Pm-3m LaPd3(110) on R-3 CaPdF6(01-12) | ML-r2SCAN+rVV10 (remark: this method failed a lab check) | work of separation: 3.41 J/m²
Na2PtSi in Cmcm | ML-r2SCAN meta-GGA | shear modulus: 21.1 GPa
monoclinic CuO(HSO₄)(SO₄) in P2₁/c, No. 14 | ML-r2SCAN+U+rVV10 | shear modulus: 16.7 GPa
tetragonal Cd$_6$Sn in #123, (110) face | ML-r2SCAN meta-GGA | work function: 3.99 eV